Machine-learning estimates, not calculations

## orthorhombic Cu2GeTe3(121) on tetragonal MgF2(101)
surrogate r²SCAN+rVV10 results
remark: this method failed a lab check: work of separation
work per unit area to separate the interface into two free surfaces: 0.33 J/m^2

## Pnma PdGe(011) on Pm-3m Ti3AlC(100)
surrogate r²SCAN+rVV10 results
work per unit area to separate the interface into two free surfaces: 2.62 J/m^2

## Pnma Co2Si(101) on P63/mmc Nb2AlC(0001)
surrogate r²SCAN+rVV10 results
work per unit area to separate the interface into two free surfaces: 5.51 J/m^2

## B2 PrHg(111) on trigonal Rb2PtC2(11-20)
surrogate r²SCAN+rVV10 results
remark: this method failed a lab check: work of separation
work per unit area to separate the interface into two free surfaces: 1.12 J/m^2

## Mn5Si3-type Ti5Si3(10-11) on CrB-type TaB(111)
surrogate r²SCAN+rVV10 results
work per unit area to separate the interface into two free surfaces: 4.69 J/m^2

## P6/mmm ScB2(10-11) on Fm-3m TaC(100)
surrogate r²SCAN+rVV10 results
work per unit area to separate the interface into two free surfaces: 2.36 J/m^2

## Pb(001) on TiAl-ended Ti3AlN(001) (antiperovskite structure)
surrogate r²SCAN+rVV10 results
remark: this method has passed no lab check, and failed one on pairs that react
reversible work per unit area to separate the interface into two free surfaces: 1.51 J/m^2

## orthorhombic YSi(111) on antifluorite K2Te(110)
surrogate r²SCAN+rVV10 results
remark: this method failed a lab check: work of separation
work per unit area to separate the interface into two free surfaces: 0.58 J/m^2

## tetragonal Nb4O5(201) on tetragonal YPO4(100)
surrogate r²SCAN+rVV10 results
remark: this method failed a lab check: work of separation
work per unit area to separate the interface into two free surfaces: 1.47 J/m^2

## monoclinic LaTaO4(001) on cubic GaAs(110)
surrogate r²SCAN+rVV10 results
work per unit area to separate the interface into two free surfaces: 0.78 J/m^2

## orthorhombic Cu3Sn(001) on cubic CoSi2(111)
surrogate r²SCAN+rVV10 results
work per unit area to separate the interface into two free surfaces: 1.81 J/m^2

## orthorhombic PbBi2S4(001) on cubic ZnSe(100)
surrogate r²SCAN+rVV10 results
work per unit area to separate the interface into two free surfaces: 0.49 J/m^2

## orthorhombic Ru5Si3(010) on CuAu-type NbIr(100)
surrogate r²SCAN+rVV10 results
work per unit area to separate the interface into two free surfaces: 4.84 J/m^2

## monoclinic NbAs2(001) on CrB-type TaB(111)
surrogate r²SCAN+rVV10 results
work per unit area to separate the interface into two free surfaces: 3.88 J/m^2

## R-3m PdCoO2(0001) on Pm-3m SrZrO3(100)
surrogate r²SCAN+rVV10 results
remark: this method failed a lab check: work of separation
work per unit area to separate the interface into two free surfaces: 2.39 J/m^2

## orthorhombic Pd7Se4(010) on face-centered cubic Al(100)
surrogate r²SCAN+rVV10 results
work per unit area to separate the interface into two free surfaces: 3.07 J/m^2

## loellingite FeAs2(101) on tetragonal SnO(001)
surrogate r²SCAN+rVV10 results
work per unit area to separate the interface into two free surfaces: 0.73 J/m^2

## orthorhombic YF3(010) on monoclinic BiSe2(100)
surrogate r²SCAN+rVV10 results
work per unit area to separate the interface into two free surfaces: 0.22 J/m^2

## cubic NiAl(111) on SnSe(100) (Pnma)
surrogate r²SCAN+rVV10 results
remark: this method failed a lab check: work of separation
work per unit area to separate the interface into two free surfaces: 1.47 J/m^2

## orthorhombic Pd7Se4(100) on cubic Cu3Au(100)
surrogate r²SCAN+rVV10 results
work per unit area to separate the interface into two free surfaces: 2.87 J/m^2

## Fd-3m YIr2(110) on Pm-3m MgAg(110)
surrogate r²SCAN+rVV10 results
work per unit area to separate the interface into two free surfaces: 3.01 J/m^2

## face-centered cubic Pd(110) on orthorhombic Pd2B(010)
surrogate r²SCAN+rVV10 results
work per unit area to separate the interface into two free surfaces: 3.63 J/m^2

## Ca(001) on top of LaInO3(100)
surrogate r²SCAN+rVV10 results
remark: this method failed a lab check: a work of adhesion's change between two substrates
reversible work per unit area to separate the interface into two free surfaces: 2.14 J/m^2

## P-43m Cu3VSe4(110) on Pbam Bi2Al4O9(010)
surrogate r²SCAN+rVV10 results
work per unit area to separate the interface into two free surfaces: 0.85 J/m^2

## cubic LaRh2(111) on rhombohedral KPrTe2(0001)
surrogate r²SCAN+rVV10 results
remark: this method failed a lab check: work of separation
work per unit area to separate the interface into two free surfaces: 0.74 J/m^2

## Cr(110) on VN(001) (rock salt structure)
surrogate r²SCAN+rVV10 results
remark: this method has passed no lab check, and failed one on pairs that react
reversible work per unit area to separate the interface into two free surfaces: 3.18 J/m^2

## tetragonal FePd(101) on body-centered cubic Nb(100)
surrogate r²SCAN+rVV10 results
work per unit area to separate the interface into two free surfaces: 3.72 J/m^2

## trigonal La2O3(01-11) on trigonal ThCu2P2(0001)
surrogate r²SCAN+rVV10 results
work per unit area to separate the interface into two free surfaces: 1.04 J/m^2

## cubic SnTe(110) on skutterudite CoSb3(110)
surrogate r²SCAN+rVV10 results
work per unit area to separate the interface into two free surfaces: 1.11 J/m^2

## face-centered cubic Pd(100) on cubic YB12(100)
surrogate r²SCAN+rVV10 results
work per unit area to separate the interface into two free surfaces: 4.22 J/m^2

## I4/mmm ZrAl3(001) on Fm-3m YSe(100)
surrogate r²SCAN+rVV10 results
work per unit area to separate the interface into two free surfaces: 1.93 J/m^2

## body-centered cubic Ta(110) on orthorhombic RuB2(110)
surrogate r²SCAN+rVV10 results
work per unit area to separate the interface into two free surfaces: 5.44 J/m^2